Estimates, from a fitted model

Columns: ML-estimated band gap [eV]; ML-estimated bulk modulus [GPa]; ML-estimated static relative permittivity; ML-estimated melting temperature T_m [K]; ML-estimated atomic volume [Å^3]
Na3BAs2, 1.90 21 10.3 850 24.8
Al2Ir4EuGe4, 0.36 160 25.5 1700 17.29
Cr0.97Mo0.03Ge2, 0.30 120 51 1200 14.41
SnTeSe, 0.63 32 22.8 870 28.9
Li0.98H0.02InS2, 3.50 40 8.0 1200 22.4
V2NaCl3O13, 2.86 20 7.6 490 14.33
Tl2C3Cl9, 4.33 11 7.3 360 25.7
Rb4Ti5O12, 3.62 71 14.9 1400 15.46